# Values estimated by a neural network for possibly hypothetical materials (not calculations)

Crystal	Symmetry	Case	Method	Remark	Result
F7Fr2Ni2Tl	No. 139	-	ML-r²SCAN+U	-	hole effective mass m_p* 3.5 m_e
CsY3Pt2Sn	I4/mmm	(001) surface	ML-DFT-r2SCAN	-	work function φ 1.45 eV
IrSi (010) [Pnma] deposited on TiS2 (0001) [P-3m1]	-	-	ML-r²SCAN+rVV10	this method failed a lab check	interface separation energy 1.13 J/m^2
glassy Ag15Sb27Te44Se14 (at.%)	-	-	ML-r²SCAN+rVV10	a learned potential made the glass	tensile modulus 25.7 GPa
amorphous Si79Hf21 oxide	-	-	ML-r²SCAN+rVV10	a learned potential made the glass	tensile modulus 70 GPa
HfBi2	P6/mmm	(10-12) surface	ML-DFT-r2SCAN	-	work function φ 4.16 eV
InAs	Pmmn	As and In on each other's sites, charge: 0	ML-DFT-r2SCAN	-	formation energy of a close antisite pair 2.30 eV
GaAs–Al0.1875In0.8125As heterointerface, coherently strained to (001)-oriented InP	-	-	ML-HSE06 + SOC	this method failed a lab check	conduction band offset E_c(In0.8125Al0.1875As) − E_c(GaAs) -0.12 eV
melt-quenched amorphous Ta57Zn20Si23 (at.%)	-	-	ML-DFT-r2SCAN	a learned potential made the glass	formation energy E_f -0.11 eV atom⁻¹
Ag3Au4InNi4Si4	No. 216	-	ML-DFT-r2SCAN	-	plasma frequency 5.36 eV
Pt2TaSb	P-6m2	-	ML-DFT-r2SCAN	-	formation energy per atom -0.44 eV atom⁻¹
CrTiMnO6	P42nm	at 300 K	ML-r²SCAN+U	-	κ_lat without phonon-isotope scattering 9.0 W/mK
glassy (ZrO2)0.434(SiO2)0.423(Al2O3)0.143	-	-	ML-r²SCAN+rVV10	a learned potential made the glass	formation energy E_f -3.26 eV atom⁻¹
amorphous La54S32Mg14 oxynitride with 28% N	-	-	an ML model of a learned potential	-	density (d) 5.24 g/cm3
N3TaZr	No. 185	(21-30) surface	an ML model of the study of adsorption in HSE06 (starting from r²SCAN's structures)	-	energy of chlorine adsorption with the Heyd–Scuseria–Ernzerhof (HSE06) functional -0.54 eV
FeIr2Nb6Te18	No. 12	(31-1) surface	ML-DFT-r2SCAN	-	r²SCAN adsorption energy of H -0.18 eV